Surrogate-model predictions

* Er(0001) (P6₃/mmc)/Y₂BiO₂(103) (I4/mmm) interface: surrogate r²SCAN+rVV10 work of separation 2.06 J/m²
* BiTaO₄(010) (Pnna)/KAgO(101) (I4/mmm) interface: surrogate r²SCAN+rVV10 work of separation 0.8 J/m²
* SrP(10-10) (P-62m)/BaH₂(100) (Pnma) interface: surrogate r²SCAN+rVV10 work of separation 1.12 J/m²
* ScTe(10-10) (P6₃/mmc)/NiAl(110) (Pm-3m) interface: surrogate r²SCAN+rVV10 work of separation 0.98 J/m²
* Ta(110) (Im-3m)/MgTa₂O₆(101) (P4₂/mnm) interface: surrogate r²SCAN+rVV10 (remark: this method failed a lab check: work of separation) work of separation 2.23 J/m²
* NiO(100) (Fm-3m)/Rh₂S₃(100) (Pbcn) interface: surrogate r²SCAN+rVV10 work of separation 0.92 J/m²
* BaI₂(001) (Pnma)/La₂O₃(0001) (P-3m1) interface: surrogate r²SCAN+rVV10 work of separation 0.54 J/m²
* AgTaF₆(001) (P4₂/mcm)/PbSe(100) (Fm-3m) interface: surrogate r²SCAN+rVV10 work of separation 0.62 J/m²
* Pm-3n Nb3Sn(110) on Pnma YAlO3(001): surrogate r²SCAN+rVV10 (remark: this method failed a lab check: work of separation) work of separation 2.23 J/m²
* HfN(100) (Fm-3m)/AlSb(110) (F-43m) interface: surrogate r²SCAN+rVV10 (remark: this method failed a lab check: work of separation) work of separation 1.27 J/m²
* CuCl(111)A (F-43m)/BaAgP(0001) (P6₃/mmc) interface: surrogate r²SCAN+rVV10 work of separation 0.63 J/m²
* Pt(111) (Fm-3m)/PbSe(111) (Fm-3m) interface: surrogate r²SCAN+rVV10 (remark: this method failed a lab check: work of separation) work of separation 1.09 J/m²